Formula; Symmetry; System; Theory; Result
ZnMgS₂; No. 33; 300 K; ML-r2SCAN; isotopically pure lattice thermal conductivity 13 W/(m K)
NaBiP₂Se₆; No. 186; 300 K; ML-r²SCAN+rVV10; isotopically pure lattice thermal conductivity 0.6 W/(m K)
AuAlWO₆; No. 2; -; ML-r²SCAN+rVV10; mean lattice thermal conductivity with one isotope of each element at 300 K by the Boltzmann equation in r2SCAN 11 W/(m K)
SrAuSbTe3; P21/m; -; ML-r²SCAN+rVV10; mean lattice thermal conductivity with one isotope of each element at 300 K by the Boltzmann equation in r2SCAN 0.7 W/(m K)
ZrGeTe₄; No. 44; 300 K; ML-r²SCAN+rVV10; isotopically pure lattice thermal conductivity 3 W/(m K)
NbS₂Br; No. 62; 300 K; ML-r²SCAN+rVV10; isotopically pure lattice thermal conductivity 5 W/(m K)
CaGaSN; No. 31; temperature: 300; ML-r2SCAN; mean lattice thermal conductivity with one isotope of each element at 300 K by the Boltzmann equation in r2SCAN 7 W/(m K)
Gd3RhCrS7; P1; at 300 K; ML-r2SCAN; isotopically pure lattice thermal conductivity 1.2 W/(m K)
Tl₂Mo₄O₁₃; No. 73; 300 K; ML-r2SCAN; isotopically pure lattice thermal conductivity 0.9 W/(m K)
Li₂CaCrRe₂B₆P₁₂; No. 36; -; ML-r2SCAN; mean lattice thermal conductivity with one isotope of each element at 300 K by the Boltzmann equation in r2SCAN 11 W/(m K)
Mg₃BaTe₄; No. 215; -; ML-r²SCAN+rVV10; mean lattice thermal conductivity with one isotope of each element at 300 K by the Boltzmann equation in r2SCAN 2.2 W/(m K)
AlSiSe₃; No. 162; 300 K; ML-r2SCAN; isotopically pure lattice thermal conductivity 7 W/(m K)
SnPa2O6; C2/c; -; ML-r2SCAN; mean lattice thermal conductivity with one isotope of each element at 300 K by the Boltzmann equation in r2SCAN 2.6 W/(m K)
KScS₂; No. 166; 300 K; ML-r²SCAN+rVV10; isotopically pure lattice thermal conductivity 6 W/(m K)
PSe2; C2; at 300 K; ML-r2SCAN; isotopically pure lattice thermal conductivity 0.9 W/(m K)
Sr2CaBi2; P-3m1; temperature: 300; ML-r2SCAN; mean lattice thermal conductivity with one isotope of each element at 300 K by the Boltzmann equation in r2SCAN 1.0 W/(m K)
CoGe₂S₄; No. 5; temperature: 300; ML-r²SCAN+rVV10; mean lattice thermal conductivity with one isotope of each element at 300 K by the Boltzmann equation in r2SCAN 8 W/(m K)
CoGeF₆; No. 148; 300 K; ML-r²SCAN+U; isotopically pure lattice thermal conductivity 7 W/(m K)
Lu3GaO6; Cmc21; at 300 K; ML-r2SCAN; isotopically pure lattice thermal conductivity 6 W/(m K)
magnesium orthovanadate (Mg₃V₂O₈); No. 64; -; ML-r2SCAN; mean lattice thermal conductivity with one isotope of each element at 300 K by the Boltzmann equation in r2SCAN 10 W/(m K)
Ga₄SnSe₇; No. 7; 300 K; ML-r2SCAN; isotopically pure lattice thermal conductivity 1.0 W/(m K)
Sr14Sn3P12; Pnma; -; ML-r²SCAN+rVV10; mean lattice thermal conductivity with one isotope of each element at 300 K by the Boltzmann equation in r2SCAN 1.4 W/(m K)
Cs₂NiSe₁₆; No. 133; -; ML-r²SCAN+rVV10; mean lattice thermal conductivity with one isotope of each element at 300 K by the Boltzmann equation in r2SCAN 0.3 W/(m K)
RuSO₄; No. 15; 300 K; ML-r2SCAN; isotopically pure lattice thermal conductivity 9 W/(m K)
ditin trioxide (Sn₂O₃); No. 14; -; ML-r2SCAN; mean lattice thermal conductivity with one isotope of each element at 300 K by the Boltzmann equation in r2SCAN 9 W/(m K)
Mg₄HgBi₂S₆O₂; No. 2; -; ML-r²SCAN+rVV10; mean lattice thermal conductivity with one isotope of each element at 300 K by the Boltzmann equation in r2SCAN 1.6 W/(m K)
Ca₂ZnO₂Cl₂; No. 12; 300 K; ML-r²SCAN+rVV10; isotopically pure lattice thermal conductivity 2.8 W/(m K)
HgGa₂Cl₈; No. 12; 300 K; ML-r²SCAN+rVV10; isotopically pure lattice thermal conductivity 0.5 W/(m K)
CuGa₂AsSe₂; No. 36; -; ML-r²SCAN+rVV10; mean lattice thermal conductivity with one isotope of each element at 300 K by the Boltzmann equation in r2SCAN 9 W/(m K)
Fr2AgBi; Cmcm; at 300 K; ML-r²SCAN+rVV10; isotopically pure lattice thermal conductivity 0.5 W/(m K)
Ba₄Li₄La₃ScTe₁₂; No. 63; temperature: 300; ML-r²SCAN+rVV10; mean lattice thermal conductivity with one isotope of each element at 300 K by the Boltzmann equation in r2SCAN 1.2 W/(m K)
YSc₃S₆; No. 11; -; ML-r2SCAN; mean lattice thermal conductivity with one isotope of each element at 300 K by the Boltzmann equation in r2SCAN 3 W/(m K)